Approximate values from a learned model for materials that may not exist (not first-principles results).

crystal  space group  functional  largest principal value of ω_p [eV]
Nb4C2SeTe  P-6m2  ML-r²SCAN  4.53
Cu3Mo  Pmm2  ML-r²SCAN  6.84
SrMgZnSn2  I4mm  ML-r²SCAN  5.32
Ca3ZrZnGe3  I4/mmm  ML-r²SCAN  2.63